Estimated by a model fitted to DFT

Fm-3m Th(100) on Pbcn BiVO4(010) by surrogate r2SCAN+rVV10 (remark: this method failed a lab check: work of separation) => interfacial work of separation 2.93 J m⁻²